triclinic Nb3Ru3WSe in P-1, No. 2 / ML-r2SCAN / σ_abs/V for a small spherical nanoparticle in water at λ = 700–1350 nm 3.07 μm²/μm³
In6Ni4Sb2Te3 in P21/m / ML-r2SCAN+rVV10 / real part of the dielectric function at 633 nm 1.8
orthorhombic GeGa4O7 in Pmn21, No. 31 / ML-HSE06 / birefringence δ 0.065
orthorhombic ordered Hf0.8Ti1.2GaO in P2221, No. 17 / ML-r2SCAN / σ_abs/V for a small spherical nanoparticle in water at λ = 400–700 nm 14.6 μm²/μm³
tetragonal SrPt2Ge2 in P4/nmm, No. 129 / ML-r2SCAN / atomisation energy per atom including spin-orbit effects 4.77 eV per atom
orthorhombic ordered Sr0.5Ca0.5H2 in Pnma, No. 62 / ML-r2SCAN / largest ωLO among the polar modes 1266 cm^-1
V3In2Pd10PtS4 in I-42m / ML-r2SCAN / magnetic moment per atom 0.001 μB per atom
tetragonal Sr2RhReO6 in I4/m, No. 87 / ML-r2SCAN+U / product of bulk resistivity and mean free path (ρ0λ) along the optimal axis 31.3 ×10⁻¹⁶ Ω m²
triclinic HfZrO4(001) [baddeleyite (001)] grown on monoclinic Bi2Te3(001) / ML-r2SCAN+rVV10 with HSE06 band edges / CBO (HfZrO4 relative to Bi2Te3) 2.53 eV
triclinic Nb3Os2Pb5F30 in P-1, No. 2 / ML-HSE06 / electronic polarizability 48.1 Å³ per formula unit
orthorhombic K2CrGe2O6 in C2221, No. 20 / ML-r2SCAN / characteristic Debye temperature Θ 375 K
orthorhombic Sr2GeO4 in Pbam, No. 55 / ML-r2SCAN shifted to the HSE06 gap / birefringence at 589 nm 0.039